Read every value below as a machine-learned estimate of what the stated method would give, not as a calculation or measurement. Some random noise has been added.

With the ML-r2SCAN functional, the segregation energy (dopant energy at the best interface site minus that inside the semiconductor) for B on a host lattice site at the junction of amorphous Ti0.8B0.2O1.63N0.18 and SiGe(001) (remark: an idealized interface; a learned potential made the glass) works out to -0.2 eV.
Note that the ML-r2SCAN interface segregation energy for one Pt atom in an interstitial position at the interface of Si(001) with an overlayer of NiGe (MnP type) (remark: an idealized interface) is -2.40 eV.
With ML-HSE06, the complex binding energy (sum of the two neutral formation energies minus that of the neutral pair) for Pt at a site normally held by Ga as a nearest neighbour of Ba on the Ga sublattice in GaP (F-43m) is about 0.84 eV.
Evaluating the total complex binding energy (summed formation energies of the neutral constituents minus that of the neutral cluster) for a vacancy decorated with three Zn and one Mg on adjacent substitutional sites in germanium with ML-HSE06 gives about 3.4 eV.
The relaxed interfacial work of separation that ML-r2SCAN+rVV10 assigns to the Ru(0001)/litharge-type PbO(001) boundary decorated with C at an areal density of 2.1 nm^-2 (remark: this method failed a lab check: a work of adhesion's change between two substrates) is about 1.0 J/m2.
[ML-r2SCAN] The dopant segregation energy (positive if the dopant prefers the semiconductor interior to every interface site) for Mo at an interstitial site at the buried interface of K-covered Si(001) (remark: an idealized interface) is about -0.4 eV.
The ML-r2SCAN+rVV10 result for the work of separation (relaxed, with the impurity staying on whichever surface gives the lower energy) of Ni(111) on RuO2(110) (rutile structure) with S at a dose of 5.1e14 cm^-2 where the two meet (remark: this method has passed no lab check, and failed one on pairs that react) is 2.1 J/m2.
The ML-r2SCAN prediction for the interface segregation energy (lowest-energy interface site minus semiconductor bulk site) of the Mg (hcp)/Si(111) interface with an interstitial Cu atom (remark: an idealized interface) is about -1.4 eV.
The short answer is that the ML-HSE06 binding energy (energy released when two neutral defects form a neutral pair) for the nearest-neighbour configuration of Br at a site normally held by Ge and interstitial Mn in SiGe, ordered as zinc blende (the real alloy is random) is about 1.87 eV.
If you need the neutral binding energy (referenced to the two isolated neutral defects, positive if pairing is favoured) for interstitial Ag paired with La at a site normally held by Al at nearest-neighbour distance in θ-Al2O3, ML-HSE06 gives 0.4 eV.
The predicted work of separation after relaxation for a layer of TiN(001) on a substrate of W5Si3-type Mo5Si3(101) with Cl impurities at 1.3e15 cm⁻² sandwiched between them (remark: not checked against measurements), using ML-r2SCAN, is about 2.0 J/m².
For the pair binding energy (neutral charge states, negative if unbound) of the nearest-neighbour pair of a single Nb interstitial and one Ca atom in place of a host Si atom in Si, ML-HSE06 yields 2.89 eV.
